Estimates for ideal, clean interfaces

Task: estimate the surrogate r2SCAN+rVV10 result for Pm-3m Pd3Sn(100) on P4/nmm SrHCl(001) (remark: this method failed a lab check: work of separation).
Answer: interfacial work of separation 0.75 J/m²

Task: estimate the surrogate r2SCAN+rVV10 result for TaN (10-10) [P-6m2] with a PtSn (10-10) [P6_3/mmc] overlayer.
Answer: interfacial work of separation 1.1 J/m²

Q: What does surrogate r2SCAN+rVV10 give for Ba(110) on SrO-ended SrTiO3(001) (cubic perovskite structure) (remark: this method failed a lab check: a work of adhesion's change between two substrates)?
A: The interfacial work of separation is 0.63 J/m².

Q: What does surrogate r2SCAN+rVV10 give for LaMg (100) [Pm-3m] with a LiPb (11-20) [R-3m] overlayer?
A: The interfacial work of separation is 1.5 J/m².

Task: estimate the surrogate r2SCAN+rVV10 result for Pt2Si (101) [I4/mmm] with a PdTe (10-11) [P6_3/mmc] overlayer.
Answer: interfacial work of separation 1.92 J/m²

Q: What does surrogate r2SCAN+rVV10 give for NaAlF4 (010) [Cmcm] with a Pd4S (100) [P-42_1c] overlayer (remark: this method failed a lab check: work of separation)?
A: The interfacial work of separation is 0.52 J/m².

Q: What does surrogate r2SCAN+rVV10 give for Ag2SiO3 (001) [P2_12_12_1] with a Ba2ZnAs2 (010) [Ibam] overlayer?
A: The interfacial work of separation is 1.86 J/m².

Q: What does surrogate r2SCAN+rVV10 give for Sr2Ru3O10 (10-1) [C2/m] with a ZrRh3 (110) [Pm-3m] overlayer?
A: The interfacial work of separation is 4.37 J/m².

Q: What does surrogate r2SCAN+rVV10 give for MgB2 (10-10) [P6/mmm] with a Dy (10-11) [P6_3/mmc] overlayer?
A: The interfacial work of separation is 4.34 J/m².

Q: What does surrogate r2SCAN+rVV10 give for Cu2SiSe3 (010) [Cc] with a PtSi (101) [Pnma] overlayer (remark: this method failed a lab check: work of separation)?
A: The interfacial work of separation is 1.37 J/m².

Q: What does surrogate r2SCAN+rVV10 give for Sm2O2Te (101) [I4/mmm] with an Er (0001) [P6_3/mmc] overlayer (remark: this method failed a lab check: work of separation)?
A: The interfacial work of separation is 2.06 J/m².

Task: estimate the surrogate r2SCAN+rVV10 result for Immm Na2PtO2(001) on F-43m SiC(100).
Answer: interfacial work of separation 1.56 J/m²

Task: estimate the surrogate r2SCAN+rVV10 result for ScF3 (110) [Pm-3m] with a MnGa (001) [P4/mmm] overlayer (remark: this method failed a lab check: work of separation).
Answer: interfacial work of separation 0.75 J/m²

Q: What does surrogate r2SCAN+rVV10 give for Na2S (111) [Fm-3m] with a BeTe (110) [F-43m] overlayer?
A: The interfacial work of separation is 0.23 J/m².

Q: What does surrogate r2SCAN+rVV10 give for BaSnO3 (100) [Pm-3m] with a C (0001) [P6_3/mmc] overlayer (remark: this method failed a lab check: work of separation)?
A: The interfacial work of separation is 0.47 J/m².

Q: What does surrogate r2SCAN+rVV10 give for Mo (110) on a HfO2 (110) (polar orthorhombic hafnia type) substrate (remark: this method failed a lab check: a work of adhesion's change between two substrates)?
A: The interfacial work of separation is 1.97 J/m².